Machine-learning estimates for possibly hypothetical materials (not simulated directly)

We ran ML-r2SCAN meta-GGA on Mg$_{7}$Al$_{9}$Si$_{6}$Pt$_{7}$ (space group Im-3m) and found that its enthalpy of formation is -0.7 eV atom⁻¹.
When Cu$_{3}$Ga$_{4}$Se$_{8}$ (space group P-4) is calculated with ML-r2SCAN meta-GGA, the enthalpy of formation is -0.6 eV atom⁻¹.